Machine-learning estimates, not calculations

β-Ga2O3, In_Ga-Cl_i pair by surrogate HSE06 -> binding energy of the pair in charge state +1 0.07 eV
GeO2, As atom at an interstitial site with charge +5, rutile by ML-estimated HSE06 -> kinetic barrier to long-range diffusion 1.33 eV
zinc-blende GaAs, As vacancy as a nearest neighbour of As occupying one Ga site by ML-estimated HSE06 (remark: shallow levels aren't counted) -> 0/-1 thermodynamic level (from VBM) 0.93 eV
θ-Al2O3, complex of Li on the Al sublattice and a vacant O site at nearest-neighbour separation by surrogate HSE06 (remark: shallow levels aren't counted) -> transition level above valence band (+1/0) 0.43 eV
hexagonal BN, nearest-neighbor pair of a K_i interstitial and copper on the boron site by ML-estimated HSE06 -> binding energy when E_F lies at mid-gap 2.94 eV
c-Si, 1NN complex of the Bi-on-Si substitution with Na at an interstitial site by ML-estimated HSE06 (remark: shallow levels aren't counted) -> transition level for +1/0 relative to the VBM 0.95 eV
monoclinic ZrO2, chlorine on the oxygen site next to a copper interstitial by ML-estimated HSE06 -> binding energy for E_F pinned at the conduction band's bottom 0.58 eV
4H-SiC in P63mc, nearest-neighbour pair of interstitial K and the Cu-on-C substitution by ML-predicted HSE06 -> energy lowering upon pairing, Cu_C(0) + K_i(+1) → Cu_C–K_i(+1) 0.65 eV
wurtzite GaN, complex of tellurium substituting for nitrogen and a vacant gallium site by ML-predicted HSE06 -> binding energy, neutral complex from neutral partners 5.98 eV
HfZrO4 in Pc, 1NN complex of substitutional N on the O site with Y on the Hf sublattice, an ordered alloy by ML-HSE06 -> association energy for N_O(+1) + Y_Hf(-1) → N_O–Y_Hf(0) 0.23 eV
wurtzite AlN, O interstitial directly beside Na occupying one Al site by surrogate HSE06 -> binding energy for E_F pinned at mid-gap 0.78 eV
zinc-blende InP in F-43m, 1NN complex of one Ta atom in place of a host In atom with As substituting for P by ML-estimated HSE06 -> energy lowering upon pairing, As_P(0) + Ta_In(0) → As_P–Ta_In(0) 0.22 eV
polar orthorhombic HfO2, Fe in interstitial configuration, q = +1 by surrogate HSE06 -> diffusion barrier 2.13 eV
periclase (MgO), F on O's site next to interstitial Fe by estimated HSE06 (remark: shallow levels aren't counted) -> +3/+2 charge-state transition energy above the VBM 2.22 eV
BeO, interstitially diffusing Te carrying total charge +2, wurtzite by ML-r2SCAN -> kinetic barrier to long-range diffusion 2.13 eV
TiSi2, Te_Si–V_Si complex, C54 by estimated r2SCAN -> migration energy 1.16 eV
alpha-quartz SiO2, Ca at a Si site next to a N_O substitution by ML-estimated HSE06 -> binding energy (attraction positive) for Ca_Si(+1) + N_O(+1) → Ca_Si–N_O(+2) 3.93 eV
tetragonal SnO, Zn occupying one Sn site in the first coordination shell of one Ta atom in place of a host Sn atom by ML-estimated HSE06 (remark: shallow levels aren't counted) -> ε(0/-1) above the valence band maximum 0.26 eV
CaF2 in Fm-3m, Ga on Ca's site next to interstitial Mn by surrogate HSE06 -> pair binding energy (Ga_Ca(+1) + Mn_i(0) → Ga_Ca–Mn_i(+1)) 1.12 eV
wurtzite ZnO, complex of substitutional La on the Zn sublattice and a Li interstitial by ML-HSE06 -> binding energy of the pair in charge state +2 -0.37 eV
rutile TiO2, nearest-neighbor pair of an O vacancy and a K_Ti substitution by ML-HSE06 (remark: shallow levels aren't counted) -> transition level above valence band (+3/+2) 0.44 eV
β-Si3N4, 1NN complex of Zr on the Si sublattice with Be at a site normally held by Si by ML-predicted HSE06 -> binding energy for Be_Si(-2) + Zr_Si(0) → Be_Si–Zr_Si(-2) 0.35 eV
germanium, Be_i-N_i complex by ML-HSE06 -> binding energy (positive if they attract) (Be_i(0) + N_i(-1) → Be_i–N_i(-1)) 1.5 eV
rutile SnO2 in P42/mnm, complex of P in place of one O atom and P on the Sn site by ML-predicted HSE06 -> E_B (neutral) 2.09 eV
bixbyite In2O3, Zr on In's site next to interstitial Cu by ML-HSE06 (remark: shallow levels aren't counted) -> transition level below conduction band (+3/+2) 1.57 eV
2H-MoS2 in P63/mmc, carbon on the sulfur site paired with a fluorine atom at an interstitial site by ML-HSE06 (remark: shallow levels aren't counted) -> location of ε(-1/-2) above the valence band edge 1.31 eV
LiTaO3 in R3c, +5 state of As_int, rhombohedral by ML-estimated HSE06 -> migration barrier 3.21 eV
C in Fd-3m, Pt on C's site next to a vacancy of C by ML-predicted HSE06 -> binding energy associated with Pt_C(-1) + v_C(-1) → Pt_C–v_C(-2) 8.16 eV
hafnon (HfSiO4), nitrogen substituting for oxygen next to sulfur replacing an oxygen atom by ML-HSE06 (remark: shallow levels aren't counted) -> ε(-1/-3) above the valence band maximum 7.24 eV
cuprite Cu2O, Ta_Cu substitution next to a Na interstitial by ML-predicted HSE06 (remark: shallow levels aren't counted) -> ε(+2/+1) above the valence band maximum 1.07 eV
zinc-blende AlAs, single Al vacancy immediately neighbouring a single Se atom replacing As by ML-HSE06 -> binding energy of the complex formed via Se_As(+1) + v_Al(0) → Se_As–v_Al(+1) 0.53 eV
crystalline InGaZnO4, with Ga and Zn ordered in rows, Sb on Zn's site next to Ta on Ga's site by estimated HSE06 -> complex binding energy with E_F at mid-gap -1.55 eV